Approximate values from a learned model for possibly hypothetical materials (not calculations)

ML-r2SCAN+rVV10 gives tetragonal LiIn2GaAs2S2(001) (P-4m2) an E_vac − E_VBM of 4.40 eV.
ML-r2SCAN+rVV10 gives a (11-23) slab of boron subarsenide (B6As) an E_vac − E_VBM of 5.83 eV.
ML-r2SCAN meta-GGA predicts that the (101) surface of Cd3AsP (P42/nmc) has an E_vac − E_VBM of 4.66 eV.
ML-r2SCAN meta-GGA predicts that rhombohedral Lu6MoO12(10-10) (R-3) has an E_vac − E_VBM of 5.68 eV.
ML-r2SCAN meta-GGA predicts that triclinic AgPtGeS2(101) (P-1) has an E_vac − E_VBM of 5.33 eV.
ML-r2SCAN meta-GGA gives orthorhombic GaCd2Br5(113) (Cmcm) an E_vac − E_VBM of 6.47 eV.
ML-r2SCAN+rVV10 predicts that hexagonal CaScSbSe(11-28) (P6_3mc) has an E_vac − E_VBM of 4.14 eV.
ML-r2SCAN meta-GGA predicts that trigonal La6MnGe2S14(10-13) (P3) has an E_vac − E_VBM of 5.01 eV.
ML-r2SCAN+rVV10 predicts that the (101) surface of KZrO2F (Pnma) has an E_vac − E_VBM of 5.03 eV.
ML-r2SCAN meta-GGA gives a (101) slab of orthorhombic CdAl2S4 (cadmium thioaluminate) (Pnma) an E_vac − E_VBM of 6.39 eV.
ML-r2SCAN+rVV10 gives orthorhombic MnGaGeI(001) (Pmma) an E_vac − E_VBM of 4.74 eV.
ML-r2SCAN meta-GGA gives cubic LiBiO2(100) (Fd-3m) an E_vac − E_VBM of 4.53 eV.
ML-r2SCAN meta-GGA predicts that cubic LiTl2CoCl6(111) (Fm-3m) has an E_vac − E_VBM of 6.68 eV.
ML-r2SCAN+rVV10 gives the (001) surface of C16H14Ag2CuN6 (C2/c) an E_vac − E_VBM of 5.30 eV.
ML-r2SCAN+rVV10 gives monoclinic Na2CdGeS4(011) (P2_1/c) an E_vac − E_VBM of 5.35 eV.
ML-r2SCAN+rVV10 predicts that monoclinic SnPb3SeO3(100) (P2_1) has an E_vac − E_VBM of 4.64 eV.
ML-r2SCAN meta-GGA gives monoclinic Sr2Lu5O9(111) (C2/m) an E_vac − E_VBM of 2.83 eV.
ML-r2SCAN+U predicts that orthorhombic Mg4Ni2MnO8(001) (Pmmn) has an E_vac − E_VBM of 5.33 eV.
ML-r2SCAN meta-GGA gives a (110) slab of tetragonal CuTa2O6 (copper(II) tantalate) (P4_2/mnm) an E_vac − E_VBM of 6.87 eV.
ML-r2SCAN meta-GGA gives the (010) surface of GdMgSi2N2F7 (Cmcm) an E_vac − E_VBM of 6.79 eV.
ML-r2SCAN meta-GGA gives tetragonal RuGa2Al(100) (P4_2/mnm) an E_vac − E_VBM of 4.56 eV.
ML-r2SCAN meta-GGA gives the (001) surface of Sc2Al6Tl2TcAg8F37 (P-1) an E_vac − E_VBM of 4.33 eV.
ML-r2SCAN meta-GGA predicts that the (001) surface of SnGeO4 (I-4) has an E_vac − E_VBM of 8.39 eV.
ML-r2SCAN meta-GGA predicts that monoclinic Na2ZnGeS4(010) (Pc) has an E_vac − E_VBM of 5.87 eV.